Estimated by a model fitted to DFT

When Mn on Zr's site next to interstitial vanadium (V, which isn't a vacancy) in monoclinic ZrO2 (space group P21/c) is calculated with ML-estimated hybrid DFT (HSE06), the binding energy of the complex (positive means attraction) for (Mn_Zr–vanadium_i)^4+ formed from Mn_Zr^1+ + vanadium_i^3+ is -0.17 eV.

When interstitial Be next to interstitial Na in diamond cubic Si (space group Fd-3m) is calculated with ML-estimated hybrid DFT (HSE06), the binding energy of the complex (positive means attraction) for (Be_i–Na_i)^1+ formed from Be_i^0 + Na_i^1+ is 0.41 eV.

When the Ga_Hf–Re_Hf pair in ordered Hf0.5Zr0.5O2 (space group Pc) (ordered alloy phase) is calculated with ML-predicted hybrid DFT (HSE06) (remark: shallow levels aren't counted), the transition level ε(4-/3-) measured down from the CBM is 0.39 eV.

We ran estimated hybrid DFT (HSE06) on the Cd_W–K_i pair in 2H-WSe2 and found that its binding energy of the complex (positive means attraction) for (Cd_W–K_i)^2- formed from Cd_W^3- + K_i^1+ is 1.19 eV.

When the Se_O–C_i pair in low quartz (SiO2) is calculated with ML-predicted hybrid DFT (HSE06), the binding energy of the complex (positive means attraction) for (Se_O–C_i)^2+ formed from Se_O^0 + C_i^2+ is 1.15 eV.

When Si migration by the vacancy mechanism in ZnTe (space group F-43m) (zinc-blende, on Zn's site, paired with a vacancy of Zn, charge 0) is calculated with ML-predicted DFT (r2SCAN), the migration barrier is 1.77 eV.

We ran ML-hybrid DFT (HSE06) on the C_N–N_i pair in 2H-AlN and found that its binding energy of the complex (positive means attraction) for (C_N–N_i)^4- formed from C_N^1- + N_i^3- is -1.2 eV.

We ran surrogate hybrid DFT (HSE06) on the P_O–Y_Mg pair in MgO (space group Fm-3m) and found that its binding energy of the complex (positive means attraction) for Fermi level at the valence band maximum is -1.84 eV.